Estimates only: a machine-learned model predicted what each named method would give, and no value below is a calculation or measurement. Some random noise has been added.

The ML-estimated HSE06 number for the full dissociation energy (cost of separating the cluster into a vacancy and individual dopants, all neutral) of a vacancy whose nearest neighbours include three Se and one Be in silicon-I is 9.4 eV.
Modelling Al_i-Mo_Ge in diamond-cubic Ge (Fd-3m, #227) with ML-estimated HSE06, one finds that the binding energy (neutral pair from neutral constituents, positive means attraction) is 2.5 eV.
When a cluster of one C and three Te substituted next to a vacancy in Si is treated with ML-estimated HSE06, the total association energy (energy released when the vacancy and all dopants come together, all species neutral) is 9.1 eV.
The ML-estimated HSE06 number for the E_bind for neutral defects (positive means attraction) of a defect pair of cobalt at an interstitial site and copper at an interstitial site in diamond-cubic Ge (Fd3̄m, no. 227) is 0.9 eV.
Method: ML-estimated HSE06; property: binding energy Eb (neutral defects, energy released on pairing); structure: the scandium–iron complex (Sc_i–Fe_i) in zinc blende GeSi (ordered alloy); value: 2.0 eV.
For the Ru_Si–Sb_Ge pair in zinc-blende Si0.5Ge0.5 (chemically ordered alloy), the binding energy Eb (neutral pair from neutral constituents, energy cost of separating the pair) at the ML-estimated HSE06 level of theory is 1.6 eV.
Evaluating the capture energy (drop in energy on adding one neutral interstitial to the neutral cluster) for the complex formed when Zr at an interstitial site joins a vacant site bordered by four Ge in substitutional positions in Si-I with ML-estimated HSE06 gives about 3.1 eV.
In the ML-estimated HSE06 description of a defect pair of a Mn interstitial and the Ge vacancy in zinc-blende SiGe (alloy in an ordered configuration), the binding energy (positive if they attract) (between neutral defects) is about 3.52 eV.
Within ML-estimated HSE06, the neutral-interstitial binding energy for the defect in silicon-I made by adding interstitial Nb to the vacancy-dopant cluster Sn3V comes to 2.0 eV.
